Estimated by a model fitted to DFT

ML-r2SCAN+rVV10 gives P63/mmc Co(10-11) on I4/mcm CuAl2(101) an ideal work of separation of 3.87 J/m^2.
ML-r2SCAN+rVV10 predicts that the P3̄m1 Ta₂C(0001)/R3̄m TlErS₂(0001) interface (remark: this method failed a lab check: work of separation) has an ideal work of separation of 1.15 J/m^2.